ML-r2SCAN gives amorphous Ta48Si33Ti19 oxynitride with 20% N (remark: a learned potential made the glass) an estimated gap with tail states of 2.45 eV.
ML-r2SCAN predicts that Cu3Ga3Mg [Cmcm] has an electron-phonon resistivity at 300 K of 11.2 μΩ-cm.
ML-r2SCAN on a learned potential's paths gives Mg_i diffusion in TiMg [Pm-3m] (path: the easiest) an Em of 0.01 eV.
ML-r2SCAN+rVV10 on a learned potential's paths predicts that Zn vacancy (V_Zn) diffusion in zinc monoselenide [F-43m] (ion charge: 2, path: the easiest) has an Em of 1.21 eV.